Surrogate-model predictions

* ZrO2 (space group P42/nmc), He migration by the interstitial mechanism, tetragonal, charge 0: ML-HSE06 hybrid DFT migration barrier 1.28 eV
* NiSi (space group Pnma), Li migration by the vacancy mechanism, orthorhombic, on Si's site, paired with a vacancy of Si: ML-r2SCAN meta-GGA migration barrier 1.77 eV
* WC-type tantalum(III) nitride, vacancy-mediated silver diffusion on the nitrogen sublattice: ML-predicted r2SCAN meta-GGA migration barrier 4.85 eV
* BeO (space group P63mc), Fe migration by the vacancy mechanism, wurtzite, on Be's site, paired with a vacancy of Be, charge -3: surrogate r2SCAN meta-GGA migration barrier 2.03 eV
* zinc blende ZnS, interstitial hafnium (Hf(i)) diffusion, q = +4: ML-predicted r2SCAN meta-GGA migration barrier 1.79 eV
* Al2O3 (space group C2/m), P migration by the interstitial mechanism, θ-phase, charge +1: ML-predicted r2SCAN meta-GGA migration barrier 0.71 eV
* fluorite-type calcium difluoride, interstitial arsenic (As(i)) diffusion, q = -1: ML-r2SCAN meta-GGA migration barrier 0.69 eV
* 3C-carborundum, interstitial calcium (Ca(i)) diffusion, q = +2: ML-predicted HSE06 hybrid DFT migration barrier 2.29 eV
* zinc blende indium monophosphide, interstitial vanadium diffusion, q = +2: ML-predicted HSE06 hybrid DFT migration barrier 1.37 eV
* diamond-cubic elemental silicon, interstitial niobium (Nb(i)) diffusion, q = 0: surrogate HSE06 hybrid DFT migration barrier 2.31 eV
* tetragonal tin(II) oxide, interstitial cobalt (Co(i)) diffusion, q = +2: estimated r2SCAN meta-GGA migration barrier 0.56 eV
* zircon-type ZrSiO4, interstitial gallium (Ga(i)) diffusion, q = +1: surrogate HSE06 hybrid DFT migration barrier 0.25 eV
* rutile germanium(IV) oxide, interstitial carbon (C(i)) diffusion, q = -2: ML-r2SCAN meta-GGA migration barrier 1.8 eV
* diamond-cubic carbon, vacancy-mediated iodine diffusion on the carbon sublattice, q = +1: estimated r2SCAN meta-GGA migration barrier 10.56 eV
* zinc blende ZnSe, interstitial antimony (Sb(i)) diffusion, q = +3: ML-predicted r2SCAN meta-GGA migration barrier 1.12 eV
* polar orthorhombic hafnium(IV) oxide, vacancy-mediated nickel diffusion on the hafnium sublattice, q = +2: ML-estimated r2SCAN meta-GGA migration barrier 3.11 eV
* bcc elemental tantalum, vacancy-mediated magnesium diffusion on the tantalum sublattice: surrogate r2SCAN meta-GGA migration barrier 0.83 eV
* wurtzite aluminium nitride, vacancy-mediated chlorine diffusion on the nitrogen sublattice, q = +1: ML-predicted r2SCAN meta-GGA migration barrier 5.05 eV
* orthorhombic disilicon dinitride oxide, interstitial fluorine (F(i)) diffusion, q = +1: surrogate r2SCAN meta-GGA migration barrier 1.42 eV
* anatase titanium(IV) oxide, vacancy-mediated fluorine diffusion on the oxygen sublattice, q = +1: estimated HSE06 hybrid DFT migration barrier 2.37 eV
* zinc blende aluminium arsenide, interstitial germanium (Ge(i)) diffusion, q = 0: estimated HSE06 hybrid DFT migration barrier 0.98 eV
* cuprite red copper oxide, interstitial arsenic (As(i)) diffusion, q = +3: ML-r2SCAN meta-GGA migration barrier 0.9 eV
* fcc metallic silver, vacancy-mediated zirconium diffusion on the silver sublattice: ML-r2SCAN meta-GGA migration barrier 0.72 eV